Machine-learning estimates, not calculations

| Compound | Space group | Case | Theory | Remark | Result |
|---|---|---|---|---|---|
| bixbyite indium oxide | Ia-3 | bromine–iron defect pair (Br_{O}–Fe_{i}) | estimated HSE06 | shallow levels aren't counted | (4+/3+) transition level above the valence band 0.34 eV |
| 4H-silicon carbide | - | boron–bismuth defect pair (B_{Si}–Bi_{Si}) | estimated HSE06 | shallow levels aren't counted | (0/2-) transition level above the valence band 2.8 eV |
| HfZrO4 | Pc | Cu on Hf's site next to interstitial N, an ordered alloy | estimated HSE06 | shallow levels aren't counted | (3+/2+) triple donor level above the valence band 0.75 eV |
| monoclinic HfO2 | P21/c | Lu on Hf's site next to Re on Hf's site | surrogate HSE06 | shallow levels aren't counted | (-/2-) double acceptor level above the valence band 5.06 eV |
| zinc-blende GaAs | F-43m | Ta on Ga's site next to interstitial Na | ML-estimated HSE06 | shallow levels aren't counted | (2+/+) double donor level above the valence band 0.54 eV |
| wurtzite gallium nitride | - | fluorine–iron defect pair (F_{N}–Fe_{i}) | ML-estimated HSE06 | shallow levels aren't counted | (3+/2+) triple donor level above the valence band 1.17 eV |
| C (carbon) | Fd-3m | magnesium–iron defect pair (Mg_{C}–Fe_{i}) | ML-estimated HSE06 | shallow levels aren't counted | (2+/+) double donor level above the valence band 0.57 eV |
| silicon-I | - | gold–chlorine defect pair (Au_{Si}–Cl_{i}) | ML-estimated HSE06 | shallow levels aren't counted | (2+/+) double donor level above the valence band 0.01 eV |
| alpha-quartz silica | - | iron–vacancy defect pair (Fe_{Si}–V_{Si}) | estimated HSE06 | shallow levels aren't counted | (3-/4-) transition level above the valence band 6.18 eV |
| hexagonal La2O3 | P-3m1 | Si on La's site next to Sn on La's site | ML-estimated HSE06 | shallow levels aren't counted | (2+/0) transition level above the valence band 3.51 eV |
| wurtzite AlN | P63mc | Ga on Al's site next to Ga on N's site | ML-HSE06 | shallow levels aren't counted | (-/2-) double acceptor level above the valence band 4.47 eV |
| alpha-alumina | R-3c | arsenic–lithium defect pair (As_{O}–Li_{Al}) | estimated HSE06 | shallow levels aren't counted | (2-/3-) triple acceptor level above the valence band 4.89 eV |
| cubic Y2O3 | Ia-3 | N on O's site next to Sn on Y's site | ML-HSE06 | shallow levels aren't counted | (+/0) donor level above the valence band 2 eV |
| h-boron nitride | P63/mmc | cadmium–phosphorus defect pair (Cd_{B}–P_{N}) | ML-estimated HSE06 | shallow levels aren't counted | (0/-) acceptor level above the valence band 2.99 eV |
| rhombohedral lanthanum aluminate | - | aluminum–iron defect pair (Al_{La}–Fe_{Al}) | ML-HSE06 | shallow levels aren't counted | (2+/+) double donor level above the valence band 0.57 eV |
| InGaZnO4 (IGZO) | P2/m | cobalt–lithium defect pair (Co_{i}–Li_{i}), ordered alloy structure | ML-predicted HSE06 | shallow levels aren't counted | (3+/2+) triple donor level above the valence band 1.55 eV |
| Si2N2O (disilicon dinitride oxide) | Cmc21 | carbon–sodium defect pair (C_{O}–Na_{Si}) | ML-estimated HSE06 | shallow levels aren't counted | (3+/2+) triple donor level above the valence band 0.38 eV |
| wurtzite zinc oxide | - | arsenic–copper defect pair (As_{O}–Cu_{Zn}) | ML-predicted HSE06 | shallow levels aren't counted | (2+/+) double donor level above the valence band 0.57 eV |